ML-HSE06 predicts that Ge3ScO6 (Ibca) has an estimated band gap Eg of 3.58 eV.

ML-r²SCAN+rVV10 with HSE06 band edges predicts that the single-layer SnSe2/Au(110) interface (remark: this method failed a lab check) has an Ec − EF at the interface of 0.03 eV.

ML-QSGW predicts that Li3VSe4 (P-43m) has an estimated band gap Eg of 4.11 eV.

ML-r2SCAN gives the Ru_Ba + Ba_Ru antisite pair in Ba3Ru2O7 (Ccce) (charge: 0) a total energy change on exchanging the positions of two nearby atoms of 5.43 eV.

ML-r2SCAN gives CaNb2CI2 (P-3m1) a bulk modulus K of 58 GPa.

an ML model of a learned potential predicts that amorphous Se oxynitride with 31% N has a ρ_mass of 3.76 g/cm^3.

ML-HSE06 predicts that CaCrBi (Pnma) has an estimated band gap Eg of 0.29 eV.

ML-PBEsol gives Nb15PtC8 (Cm) a bulk modulus K of 241 GPa.

ML-r²SCAN+rVV10 predicts that the Ti(0001)–Nb2O5(111) interface (remark: this method failed a lab check) has a work of separation W_sep of 3.93 J m⁻².

ML-r²SCAN with HSE06's shift predicts that a-Si0.58B0.25P0.17O1.96 (remark: a learned potential made the glass; this method failed a lab check) has an estimated Eg (Tauc) of 7.95 eV.

ML-HSE06 + SOC gives an InGaAs (In fraction 0.5)/AlAs heterostructure grown on GaAs(001) (remark: this method failed a lab check) a band offset CBM(AlAs) − CBM(In0.5Ga0.5As) of 0.47 eV.

ML-r2SCAN predicts that BaGd2ZnO5 (Pnma) has a me* of 1.28 m0.

ML-r2SCAN gives K5CrF4 (Cm) a me* of 1.42 m0.

ML-PBEsol predicts that the (11-21) face of ZrCoSn (P-62m) has a surface energy of 1.63 J m⁻².

ML-HSE06 gives Li2PbSnCl6 (Fm-3m) an estimated band gap Eg of 3.73 eV.

ML-r2SCAN gives MgIn2S4 (Cccm) a bulk modulus K of 38.8 GPa.